crystal & symmetry & case & functional & remark & result \\
\hline
NiB/Si (110) contact, with interfacial Pd & - & - & ML-r2SCAN with HSE06 band edges & this method failed a lab check & electron barrier 0.60 eV \\
MgMnHfSe4 & Imma, orthorhombic & substitutional chromium on the magnesium site (CrMg) & ML-r2SCAN+rVV10 with HSE06 band edges & further charges may be stable & transition level above valence band (+1/0) 0.74 eV \\
R-3m AgScO2(0001) on F-43m CuI(100) & - & - & ML-r2SCAN+rVV10 with HSE06 band edges & - & valence offset (film less substrate) -0.76 eV \\
Pd2Ge/InGaAs2 (110) contact & - & - & ML-r2SCAN & - & interface energy 0.73 J/m² \\